Calculated results with some random noise added

[approximate HSE06 hybrid DFT] baddeleyite-type HfO2, In–C defect pair (In_Hf–C_O) (remark: the host may rearrange around C_O–In_Hf(+5); the host may rearrange around C_O(+6); C_O(+6) may not be converged): Eb for (C_O-In_Hf)⁵⁺ formed from C_O⁶⁺ + In_Hf⁻ (positive if bound) = 2.18 eV
[approximate HSE06 hybrid DFT] wurtzite GaN, interstitial Co diffusion, singly positive, unpaired electrons: 2: Em in the (0 0 1) plane = 1.74 eV
[approximate HSE06 hybrid DFT] monoclinic ZrO2 [P21/c], O–Cl defect pair (O_i–Cl_O): Eb for (Cl_O-O_i)²⁻ formed from Cl_O⁰ + O_i²⁻ (positive if bound) = 0.45 eV
[approximate HSE06 hybrid DFT] Si-I, Cr–C defect pair (Cr_i–C_Si): ε(0/+) − Ev = 0.56 eV
[approximate HSE06 hybrid DFT] 2H-AlN, Zn–S defect pair (Zn_Al–S_N): Eb for (S_N-Zn_Al)⁰ formed from S_N⁺ + Zn_Al⁻ (positive if bound) = 1.25 eV
[approximate HSE06 hybrid DFT] α-quartz SiO2, N–C defect pair (N_O–C_Si): Eb for neutral defects (positive if bound) = 1.01 eV
[approximate r2SCAN meta-GGA] SiC [P63mc], Au migration by the interstitial mechanism, 4H, charge +1: Em in the (0 0 1) plane = 0.99 eV
[approximate HSE06 hybrid DFT] LaAlO3 [R-3c], S migration by the interstitial mechanism, rhombohedral, charge +2: migration energy (Em) parallel to [1 2 -1] = 1.47 eV